| compound | space group | theory | bulk modulus B0 [GPa] |
|---|---|---|---|
| YPt2Al3 | Imm2 | ML-r²SCAN | 134 |